Estimates, from a fitted model

Under ambient conditions, SnS1.14Te0.86 has an ML-estimated band gap of 1.3 eV.
Under ambient conditions, SrYClO2 has an ML-estimated band gap of 5.2 eV.
Under ambient conditions, Ca8Sn3Ge has an ML-estimated total thermal conductivity of 0.94 W/(m K).
Under ambient conditions, BaRuFe2O5 has an ML-estimated linear thermal expansion coefficient of 12.5 ppm/°C.
Under ambient conditions, BaSi2Mo2O6F6 has an ML-estimated volume per atom of 13.3 Å³.
Under ambient conditions, Bi3BrGa2Se7 has an ML-estimated band gap of 1.1 eV.
Under ambient conditions, C8H2Br4Na2O6Pb has an ML-estimated volume per atom of 16.6 Å³.
Under ambient conditions, FeSnRh2 has an ML-estimated characteristic Debye temperature of 331 K.
Under ambient conditions, B2Rh has an ML-estimated electrical resistivity of 36.2 μΩ cm.
Under ambient conditions, GaCuRh2 has an ML-estimated enthalpy of formation from the elements of -0.43 eV/at..
Under ambient conditions, NaSbHf2S6 has an ML-estimated band gap of 1.4 eV.
Under ambient conditions, TeHgCl7 has an ML-estimated volume per atom of 30 Å³.